Estimates, from a fitted model

# ML-estimated band gap [electron-volts]; ML-estimated static dielectric constant; ML-estimated Debye temperature [K]; ML-estimated total thermal conductivity [W/(m K)]
scandium iron aluminum oxide ScFe$_{0.2}$Al$_{0.8}$O$_3$ | 3.43 17.1 730 6.0
RbCu$_2$BCl$_2$O$_3$ | 2.96 5.4 240 2.18
orthorhombic BrCl$_5$ (Cmc2$_1$) | 2.88 3.65 140 0.97
CdTe$_{0.92}$S$_{0.08}$ | 1.46 10.5 160 2.38
HNZn$_2$ | 2.48 11.0 340 6.0
Ga$_{0.68}$As$_{1.32}$Se$_{0.3}$ | 1.30 13.8 290 3.38
Nd(AlSe$_2$)$_3$ | 2.31 13.5 250 0.85
rubidium iron oxide Rb$_3$FeO$_3$ | 2.43 9.8 230 1.30
PdHfO4 | 1.79 15.2 450 9.0
ZrTe$_2$O$_8$ | 3.45 18.2 490 5.6
Tb$_2$Te$_3$O$_{12}$ | 3.29 14.2 410 3.41
potassium copper fluoride KCu$_2$F$_7$ | 2.74 5.7 280 1.89
Cs$_2$Br$_{0.01}$PbCl$_{5.99}$ | 3.08 7.0 120 0.62
lithium gallium indium telluride LiGa$_{0.86}$In$_{0.14}$Te$_2$ | 1.96 9.5 190 3.12
barium yttrium magnesium oxide BaY$_2$MgO$_5$ | 5.26 17.4 460 2.37
CaTa$_2$P$_2$O$_{11}$ | 4.23 19.3 460 2.78